Approximate values from a learned model (not first-principles results):

According to ML-r2SCAN meta-GGA, MgHf4N6 (space group Cmcm) has a modulus of rigidity (G) of 113 GPa.

According to ML-r2SCAN meta-GGA, Si0.62La0.31Ti0.07O1.021N0.55 glass (remark: a learned potential made the glass) has a predicted electronic gap counting tail states of 2.52 eV.

According to ML-r²SCAN, quasi-harmonic to first order, Ga3O3N (space group P63/m) has a mean linear thermal expansion coefficient at 300 K from r2SCAN of 2.1 ×10⁻⁶ K⁻¹.

According to ML-r²SCAN+rVV10, P63/mmc Ti(10-10) on R-3m Ba3V2O8(0001) (remark: this method failed a lab check) has an interface separation energy of 1.53 J m-2.

According to ML-evGW0, Hf10Co15Ni3S32 (space group F-43m) has a predicted energy gap of 0.52 eV.

At the ML-r²SCAN with HSE06 band edges level, a zirconium vacancy (VZr) in ZnY2ZrO6 (space group R3) (remark: further charges may be stable) shows an ε(−/0) − E_v of 1.48 eV.

According to ML-r2SCAN meta-GGA, the CaNb/ZrO2 interface (remark: a learned potential made the glass; this method failed a lab check) has an effective work function of 3.54 eV.

According to an ML model of the study of adsorption in HSE06 (starting from r²SCAN's structures), TiMoC2(10-14) surface (space group R-3m) has a ΔE_S* (HSE06) of -0.83 eV.

According to ML-r²SCAN+rVV10, ordered Hg0.5Cd0.5Se0.5S0.5 (space group R3m) has a modulus of rigidity (G) of 13.8 GPa.

According to ML-r2SCAN meta-GGA, Ca2SnGe2 (space group P4/mbm) has a room-temperature resistivity of 38.9 μΩ·cm.

According to ML-r²SCAN+rVV10, the cubic TiIr3(110)/orthorhombic CaZrO3(010) interface, coincidence cell 2 (remark: this method failed a lab check) has an interface separation energy of 2.20 J m-2.

According to ML-HSE06 with spin–orbit coupling, Al0.3125Ga0.6875Sb/In0.5Al0.3125Ga0.1875As0.8125P0.1875 on GaAs(001) (remark: this method failed a lab check) has a ΔE_c (In0.5Al0.3125Ga0.1875As0.8125P0.1875 relative to Al0.3125Ga0.6875Sb) of -0.11 eV.

According to ML-r²SCAN+rVV10 with HSE06 band edges, Co(0001) in contact with MgGa2O4(001) has an n-type SBH of 1.63 eV.

According to ML-DD-r²SCANH with spin-orbit coupling, CsLaP2Se6 (space group P21/c) has a predicted energy gap of 3.44 eV.

According to ML-r2SCAN meta-GGA, SrGa4(112) surface (space group I4/mmm) has a workfunction of 3.79 eV.

At the ML-r2SCAN meta-GGA level, BaCu2Sn (space group Pmmn) shows a formation energy from the elements of -0.30 eV per atom.

According to ML-r²SCAN+rVV10, the M-fergusonite PrNbO4(010)/tetragonal NbPd3(001) interface, coincidence cell 3 (remark: this method failed a lab check) has an interface separation energy of 2.33 J m-2.

At the ML-HSE06 hybrid DFT level, SrCaInCoF9 (space group P-1) shows a predicted energy gap of 4.60 eV.

According to ML-HSE06 hybrid DFT, Pb3Cd2O8 (space group C2/m) has a high-frequency dielectric constant of 4.75.

According to ML-GW (G0W0 from r²SCAN), Nb2Co2InSb (space group P-4m2) has a predicted energy gap of 0.72 eV.

At the ML-DFT (PBEsol) level, Ca2Zr5Sc4O18 (space group P-1) shows a high-frequency dielectric constant of 4.82.

At the ML-r2SCAN meta-GGA level, Co60W22Zr18 glass (remark: a learned potential made the glass; the modulus is about 15% above a fully relaxed glass's) shows an elastic modulus of 147 GPa.

At the ML-r2SCAN meta-GGA level, a neutral S vacancy in Sc6PSe2S3 (space group C2/m) (S-rich) shows a formation energy E_f of 4.59 eV.

According to ML-r²SCAN+rVV10, Sn21In13Sb5Te61 glass (remark: a learned potential made the glass) has an elastic modulus of 24.4 GPa.

At the ML-r²SCAN+rVV10 with HSE06 band edges level, the B1 KF(100)/trigonal Se(10-10) heterojunction shows a ΔE_v (KF relative to Se) of -2.83 eV.

At the ML-r²SCAN+rVV10 with HSE06 band edges level, the rhombohedral Al2O3(01-12)/orthorhombic Ca3GeO(121) heterojunction, coincidence cell 2 shows a ΔE_v (Al2O3 relative to Ca3GeO) of -5.80 eV.

At the ML-r2SCAN meta-GGA level, Sc3Fe8 (space group C2/m) shows a predicted energy gap of 0.00 eV.

At the ML-r2SCAN meta-GGA level, an isolated Ge impurity in bcc tantalum shows a solution enthalpy referenced to the pure solute element of -0.56 eV.

At the ML-r²SCAN+rVV10 level, the Rh(111)/WSSe monolayer (Se side down) contact shows an unrelaxed work of adhesion of 1.23 J m-2.

At the ML-r²SCAN with hybrid band edges level, the MoS2 monolayer/Ti0.9B0.1O1.19N0.51 interface (remark: a learned potential made the glass; this method failed a lab check) shows an electron tunneling barrier of 0.36 eV.

According to ML-HSE06 with spin–orbit coupling, In0.1875Al0.3125Ga0.5P/In0.3125Al0.3125Ga0.375As on a (001) GaAs substrate (remark: this method failed a lab check) has a ΔE_c (In0.3125Al0.3125Ga0.375As relative to In0.1875Al0.3125Ga0.5P) of -0.06 eV.

At the ML model of the study of adsorption in HSE06+D4 (starting from r²SCAN's structures) level, the (111) surface of CoSi2 (cobalt disilicide) (space group I4/mcm) shows an adsorption energy E_ads of CO calculated using HSE06 with the D4 dispersion correction of -1.66 eV.